Estimated by a model fitted to DFT

ML-predicted r2SCAN+rVV10 predicts that Fm-3m LaBi(100) on Pm-3m Ba3SnO(100) has a work of interfacial separation of 0.93 J/m².
ML-predicted r2SCAN+rVV10 predicts that an antiperovskite Ti₃InN(110)/hexagonal Sr(101̄0) stack has a work of interfacial separation of 1.94 J/m².
ML-predicted r2SCAN+rVV10 predicts that Cu(001)/Ni₂B(101) (remark: this method has passed no lab check, and failed one on pairs that react) has a work of separation (WoS) of 3.87 J/m².
ML-predicted r2SCAN+rVV10 predicts that a trigonal Co₂AlSi₂(112̄0)/antiperovskite Na₃OCl(100) stack (remark: this method failed a lab check: work of separation) has a work of interfacial separation of 1.37 J/m².
ML-predicted r2SCAN+rVV10 predicts that a B2 VTc(110)/cubic KBr(100) stack (remark: this method failed a lab check: work of separation) has a work of interfacial separation of 0.45 J/m².
ML-predicted r2SCAN+rVV10 gives a hexagonal Hf(0001)/hexagonal La(0001) stack a work of interfacial separation of 2.5 J/m².
ML-predicted r2SCAN+rVV10 gives P4/mbm V3B2(100) on C2/c Li3TaO4(001) (remark: this method failed a lab check: work of separation) a work of interfacial separation of 2.33 J/m².
ML-predicted r2SCAN+rVV10 predicts that a hexagonal CuS(0001)/cubic LaB₆(111) stack has a work of interfacial separation of 1.34 J/m².
ML-predicted r2SCAN+rVV10 gives a hexagonal LaGa₂(101̄2)/fcc Ag(110) stack a work of interfacial separation of 2.01 J/m².
ML-predicted r2SCAN+rVV10 predicts that a trirutile ZnSb₂O₆(101)/trirutile MgTa₂O₆(101) stack has a work of interfacial separation of 3.38 J/m².
ML-predicted r2SCAN+rVV10 predicts that a cubic Ta₃Al₂C(110)/orthorhombic Fe₃Al₂Si₄(010) stack has a work of interfacial separation of 4.16 J/m².
ML-predicted r2SCAN+rVV10 predicts that a fcc Pt(110)/orthorhombic LaYO₃(100) stack (remark: this method failed a lab check: work of separation) has a work of interfacial separation of 1.9 J/m².